Estimates, from a fitted model

# ML-estimated fundamental band gap [electron-volts]; ML-estimated highest phonon frequency [cm⁻¹]; ML-estimated rigidity modulus [GPa]; ML-estimated Debye temperature [K]; ML-estimated heat of formation [eV/at.]
TlEuBr3 (Pnma) 2.44 156 8.8 126 -1.8
Y2MnV6Ni4O24 1.78 931 51 486 -2.4
Sb3CBr13N2 2.69 974 5.3 114 -0.29
SnBr1.94Te0.06 2.92 177 7.7 129 -0.8
Be2 Ge5 In4 O21 Y2 4.44 967 58 465 -2.4
Ba1 Nb2 O11 V2 2.09 992 37.2 378 -2.8
Cd2 Ga2 Mg2 Ni1 Te8 1.24 277 15.2 182 -0.57
La0.79Y1.21Zr2O7 4.96 787 88 545 -3.9
MgIn2Te4 (magnesium indium telluride) (I-4, #82) 1.61 243 13.3 168 -0.58
AgTlHgGe0.25Ti0.75Te4 0.53 259 11.9 133 -0.34
Be0.96Zn0.04Se 4.00 556 51 439 -0.9
ZnYb0.8Sm0.2BrO2 3.35 616 34.5 284 -2.6
BiAsTe0.7Pt0.3Se2 0.43 220 18.5 177 -0.27
FeBi0.3Y0.7Te3O9 2.59 806 29.6 307 -1.6
Ga1 Rb3 Te3 2.28 202 7.2 130 -1.0
Eu0.03Ba0.97Mn2As2 0.80 233 28.3 250 -0.8
ZnInAsSe0.2Te0.8 1.07 234 26.3 234 -0.45
Co2 Nb1 O6 Y1 2.09 757 68 474 -2.5
Cu1.93Ni0.07O 2.34 621 10.8 187 -0.60
ZnI1.2Br0.8O6 4.13 863 15.2 232 -0.53
Cr1 Cu1 N2 (R-3m, #166) 0.85 785 98 545 -0.23
Sn0.9Ag0.1O2 3.52 789 76 475 -1.8
Cs3Bi0.64Sb1.36Br9 2.41 209 7.3 127 -1.3
Ca2 Cu1 O6 W1 2.31 866 64 425 -2.5
Cu3 O6 S1 (R-3, #148) 2.63 1205 33.4 377 -1.1
Cl12 Cs4 In1 K2 Nd1 5.30 303 8.6 165 -2.2
Cd0.992Zn0.01Se0.97Sb0.028 (F-43m, #216) 1.67 191 15.6 183 -0.68
In2 O3 Te1 Tl2 1.53 558 18.9 166 -1.1
Fe1 O5 Sb1 Sr2 1.99 725 59 412 -2.4
Cl1 I1 In2 O2 2.79 653 17.6 195 -1.5
C1 F7 K3 8.84 1085 9.9 262 -2.7
Au0.7Li0.3EuPS4 2.16 569 17.7 219 -1.1